Surrogate-model predictions

P63/mcm Zr5Si3(10-10) on P6/mmm ZrB2(0001) was studied in ML-r2SCAN+rVV10, where its work of separation equals 5.1 J/m^2.

the MAX-phase Ti$_{2}$GaN (0001)/cubic TmAu (100) interface was studied in ML-r2SCAN+rVV10, where its work of separation equals 3.7 J/m^2.

Within ML-r2SCAN+rVV10, Sc(0001) on LaPO4(001) (monazite structure) (remark: this method failed a lab check: a work of adhesion's change between two substrates) is found to have a work of separation of 1.5 J/m^2.

Within ML-r2SCAN+rVV10, the hexagonal LiPd (0001)/L10 MnPt (110) interface is found to have a work of separation of 3.4 J/m^2.

Within ML-r2SCAN+rVV10, P-4m2 Si3Ge(112) [diamond structure (110)] on P42/mnm MgF2(100) is found to have a work of separation of 0.4 J/m^2.

the orthorhombic IrGe (011)/orthorhombic SrSn (010) interface was studied in ML-r2SCAN+rVV10, where its work of separation equals 1.5 J/m^2.

Within ML-r2SCAN+rVV10, Cmcm YGe3(010) on F-43m BeTe(100) (remark: this method failed a lab check: work of separation) is found to have a work of separation of 2 J/m^2.

the fcc Pt (111)/tetragonal Mo$_{5}$Si$_{3}$ (101) interface was studied in ML-r2SCAN+rVV10, where its work of separation equals 4.8 J/m^2.

the hexagonal ZrNi$_{3}$ (10$\bar{1}$0)/c-BN (111)B interface was studied in ML-r2SCAN+rVV10 (remark: this method failed a lab check: work of separation), where its work of separation equals 4.2 J/m^2.

Cc Cu2GeS3(010) on Fm-3m K2O(111) was studied in ML-r2SCAN+rVV10, where its work of separation equals 0.5 J/m^2.

Within ML-r2SCAN+rVV10, Cmcm TaB(111) on Pm-3m NbIr3(100) is found to have a work of separation of 5.9 J/m^2.

Within ML-r2SCAN+rVV10, Im-3m Ta(111) on Fm-3m CsF(100) (remark: this method failed a lab check: work of separation) is found to have a work of separation of 1 J/m^2.

Within ML-r2SCAN+rVV10, Ni (111) bonded to W$_{2}$C (101) (remark: this method has passed no lab check, and failed one on pairs that react) is found to have a work of separation of 4.3 J/m^2.

Within ML-r2SCAN+rVV10, the WC-type MoP (10$\bar{1}$0)/cubic GeTe (100) interface (remark: this method failed a lab check: work of separation) is found to have a work of separation of 1.1 J/m^2.

the L12 HfIr$_{3}$ (111)/hexagonal GaS (0001) interface was studied in ML-r2SCAN+rVV10 (remark: this method failed a lab check: work of separation), where its work of separation equals 1.2 J/m^2.

Within ML-r2SCAN+rVV10, the cubic NiMnSb (100)/tetragonal Nb$_{4}$N$_{5}$ (001) interface is found to have a work of separation of 2.5 J/m^2.

Within ML-r2SCAN+rVV10, the monoclinic TaTe$_{2}$ (20$\bar{1}$)/bcc Li (100) interface is found to have a work of separation of 1.6 J/m^2.

the cubic YPt$_{3}$ (110)/hexagonal K$_{3}$Sb (0001) interface was studied in ML-r2SCAN+rVV10 (remark: this method failed a lab check: work of separation), where its work of separation equals 1.5 J/m^2.

Within ML-r2SCAN+rVV10, I4/mcm Hf2Ge(101) on Cc Cu2SnS3(010) (remark: this method failed a lab check: work of separation) is found to have a work of separation of 2.6 J/m^2.

the fcc Pb (111)/tetragonal TiAl$_{3}$ (112) interface was studied in ML-r2SCAN+rVV10, where its work of separation equals 1.5 J/m^2.

Within ML-r2SCAN+rVV10, Fm-3m Cu(100) on F-43m NbRuSb(100) (remark: this method failed a lab check: work of separation) is found to have a work of separation of 2.5 J/m^2.

the cubic MgAg (100)/cubic ZnGa$_{2}$O$_{4}$ (110) interface was studied in ML-r2SCAN+rVV10 (remark: this method failed a lab check: work of separation), where its work of separation equals 1.9 J/m^2.

the tetragonal ZrH$_{2}$ (101)/CsCl-type TbZn (111) interface was studied in ML-r2SCAN+rVV10, where its work of separation equals 2.1 J/m^2.

Within ML-r2SCAN+rVV10, the β-W (111)/trigonal Li$_{2}$CeN$_{2}$ (0001) interface (remark: this method failed a lab check: work of separation) is found to have a work of separation of 2.8 J/m^2.

the hexagonal Cd (10$\bar{1}$1)/cubic CdSe (100) interface was studied in ML-r2SCAN+rVV10 (remark: this method failed a lab check: work of separation), where its work of separation equals 0.8 J/m^2.

the cubic LiZn (111)/fcc Pt (111) interface was studied in ML-r2SCAN+rVV10, where its work of separation equals 3.3 J/m^2.

the hexagonal Hf (0001)/monoclinic Co$_{2}$Al$_{9}$ (101) interface was studied in ML-r2SCAN+rVV10, where its work of separation equals 4 J/m^2.

Within ML-r2SCAN+rVV10, the cubic LaMg$_{2}$ (100)/cubic CoSi$_{2}$ (111) interface is found to have a work of separation of 2.8 J/m^2.

Within ML-r2SCAN+rVV10, the hexagonal TiB$_{2}$ (10$\bar{1}$2)/α-Pt$_{2}$Si (100) interface is found to have a work of separation of 3.6 J/m^2.

the oP$_{10}$-CrB$_{4}$ (100)/hexagonal Mg (0001) interface was studied in ML-r2SCAN+rVV10, where its work of separation equals 3 J/m^2.

Within ML-r2SCAN+rVV10, the cubic SrMg (110)/rock-salt HoS (100) interface is found to have a work of separation of 0.9 J/m^2.

Within ML-r2SCAN+rVV10, the hexagonal VB$_{2}$ (10$\bar{1}$1)/tetragonal Zr$_{5}$Te$_{4}$ (110) interface is found to have a work of separation of 1.6 J/m^2.